Surrogate-model predictions

Cu(001) deposited on O-ended PtCoO2(0001) / ML-predicted r2SCAN+rVV10 (remark: this method has passed no lab check, and failed one on pairs that react) / work of separation W_sep 3.4 J m-2